# Learned estimates of DFT results for possibly hypothetical materials (not first-principles results)

When hexagonal Sr2Ag2BiSb (P-6m2) is calculated with ML-r2SCAN+rVV10, the bulk modulus B0 is 46.3 GPa.